# Approximate values from a learned model for materials that may not exist (not simulated directly)

formula & space group & theory & remark & Eg (r2SCAN+SOC) [eV] \\
\hline
RbZnAlAs2 & No. 67 & ML-r²SCAN + SOC & - & 1.3 \\
CaPb2(BO3)2 & P-3 & ML-r²SCAN + SOC & - & 3.6 \\
C16H12Cl2N4Zn & No. 2 & ML-r²SCAN + SOC & - & 2.5 \\
Ca2GaSbO6 & No. 14 & ML-r²SCAN + SOC & - & 3.3 \\
In2SnSe4 & No. 87 & ML-r²SCAN + SOC & - & 1.0 \\
PtAs2O5 & No. 15 & ML-r²SCAN + SOC & - & 1.5 \\
Y9In2Ga5Te18Se10 & No. 36 & ML-r²SCAN + SOC & - & 0.8 \\
InF3 & Pm-3m & ML-r²SCAN + SOC & - & 5.0 \\
Si10H11N3Se & Cc & ML-r²SCAN + SOC & - & 2.6 \\
Ba3ZnPdO6 & No. 167 & ML-r²SCAN + SOC & - & 2.4 \\
NaBiTeS & R3m & ML-r²SCAN + SOC & - & 0.9 \\
CaMnOSe & P4/nmm & ML-r²SCAN + SOC & - & 2.1 \\
B8H18Pr2NiS2 & No. 7 & ML-r²SCAN + SOC & 4f levels left out & 1.7 \\
Sn(SeO4)2 & Pmmn & ML-r²SCAN + SOC & - & 2.8 \\
K5Nb(CN)8 & No. 82 & ML-r²SCAN + SOC & - & 1.7 \\
CaSn2Se3 & No. 166 & ML-r²SCAN + SOC & - & 0.3 \\